Formula; Symmetry; Method; Average electron effective mass [m_e]
orthorhombic MnCaBaSe₃; Pmn2₁, #31; ML-r2SCAN+rVV10; 0.61
tetragonal Ga₂ZnSe₄; P4̄2m, #111; ML-r²SCAN; 0.164
orthorhombic KBrO₂F₂; Pca2₁, #29; ML-r²SCAN; 3.4
monoclinic RhPrCl₆; C2, #5; ML-r2SCAN+rVV10; 2.59
Mg6HfO8; Fm-3m; ML-r²SCAN; 0.40
NaLiTiSe3; P21/m; ML-r²SCAN; 1.57
tetragonal PaCr₂CuO₈; I4̄m2, #119; ML-r2SCAN+U; 2.57
orthorhombic PaPbTlS₄; Imma, #74; ML-r2SCAN+rVV10; 8.6
triclinic ScBeRbO₃; P1̄, #2; ML-r²SCAN; 1.50
rhombohedral PuLa₃Tl₄S₈; R3̄m, #166; ML-r2SCAN+rVV10; 15.1
triclinic C₉H₁₁Cd₂NO₁₃; P1̄, #2; ML-r2SCAN+rVV10; 8.1
GaIrO3; P21/m; ML-r2SCAN+rVV10; 0.63
orthorhombic AlLi₃Cs₂O₄; Ibam, #72; ML-r²SCAN; 0.53
triclinic ZnMg₇Ba₁₆Sb₁₆; P1, #1; ML-r2SCAN+rVV10; 0.79
orthorhombic Li₃Ge₃SbCl₁₁; Pnna, #52; ML-r2SCAN+rVV10; 2.72
YF3; Cmcm; ML-r²SCAN; 1.92